Properties predicted by machine learning for materials that may not exist (not simulated directly).

According to ML-r²SCAN+rVV10, PbI2 monolayer in contact with Pd(100) has a unrelaxed work of separation of 1.61 J/m².

At the ML-r²SCAN+rVV10 level, a (010)-oriented Ba3GaS4Cl surface [Pnma] (from the bulk band edges) shows an ionization potential of 4.02 eV.

According to ML-r²SCAN+rVV10, BaAg [P2221] has a bulk modulus of 23.3 GPa.

At the ML-HSE level, Li on the Mg site in MgCdSn2As4 [I-4] (remark: further charges may be stable) shows a transition level above valence band (0/-1) of 0.01 eV.

According to ML-r²SCAN+rVV10, ZnYGaTe2Se2 [C2] (remark: without LO-TO splitting) has a highest zone-center phonon of 242 cm-1.

At the ML-r²SCAN level, HfCu4In [F-43m] shows a shear modulus of 59 GPa.

According to ML-HSE06 + SOC, the GaAs0.25P0.75/CdSe interface grown on Al0.3125Ga0.6875P(001) (remark: this method failed a lab check) has an electron barrier from the first layer into the second of -1.02 eV.

At the ML-r²SCAN+rVV10 level, Pnma SnS(100) on P-421m SrS3(100) (remark: this method failed a lab check) shows a work of separation of 0.34 J/m².